Estimates for ideal, clean interfaces

Crystal & Theory & Remark & Interfacial work of separation [J m⁻²] \\
\hline
Pt (100) (Fm$\bar{3}$m) on Bi$_{2}$Al$_{4}$O$_{9}$ (001) (Pbam) & ML-predicted r2SCAN+rVV10 & this method failed a lab check: work of separation & 1.03 \\
Nb$_{3}$Se$_{4}$ (10$\bar{1}$0) (P6$_{3}$/m) on Fe (111) (Im$\bar{3}$m) & ML-predicted r2SCAN+rVV10 & - & 2.33 \\
TiAl (101) (P4/mmm) on NiAs (10$\bar{1}$0) (P6$_{3}$/mmc) & ML-predicted r2SCAN+rVV10 & - & 2.72 \\
Pd$_{2}$B (110) (Pnnm) on GaN (110) (F$\bar{4}$3m) & ML-predicted r2SCAN+rVV10 & this method failed a lab check: work of separation & 1.67 \\
WN (0001) (P$\bar{6}$m2) on LaInO$_{3}$ (110) (Pnma) & ML-predicted r2SCAN+rVV10 & this method failed a lab check: work of separation & 2.86 \\
Pm-3m ThRh3(110) on Fd-3m C(110) & ML-predicted r2SCAN+rVV10 & this method failed a lab check: work of separation & 4.73 \\
CuAu$_{3}$ (111) (Pm$\bar{3}$m) on Co$_{2}$MnGe (100) (Fm$\bar{3}$m) & ML-predicted r2SCAN+rVV10 & - & 3.18 \\
MoSi$_{2}$ (101) (I4/mmm) on YNiSb (110) (F$\bar{4}$3m) & ML-predicted r2SCAN+rVV10 & this method failed a lab check: work of separation & 2.35 \\